Rough figures, taken from calculations and perturbed at random.

Note that the approximate r2SCAN activation barrier for 3D migration (upper bound) for vacancy-mediated selenium diffusion on the silicon sublattice in SiC (P63mc, No. 186, 4H, 2- charge state) is about 6.04 eV.
The activation barrier for 3D migration (upper bound) obtained with approximate r2SCAN for N_i migration in HfO2 (P21/c, No. 14, monoclinic, 3+ charge state) is 2.85 eV.
Evaluating the hole barrier from MgBr2 into CF for CF on MgBr2 (remark: this method failed a lab check: barrier for holes) with approximate r2SCAN+rVV10 with HSE06 band edges gives 0.86 eV.
In approximate HSE06, the trap level Et − Ev (-/2-) associated with N on O's site next to a vacancy of O in cubic Y2O3 (Ia-3) is 5.02 eV.
The approximate r2SCAN with HSE06 band edges data give the n-type Schottky barrier height for the TiZn2/InGaAs2(110) metal-semiconductor junction (remark: this method failed its lab check) as about -0.3 eV.
The table lists the approximate HSE06 peak energy of the highest guest-atom jump for vacancy-mediated gallium diffusion on the zinc sublattice in ZnTe (F-43m, No. 216, zinc-blende, 1- charge state) as 1.95 eV.
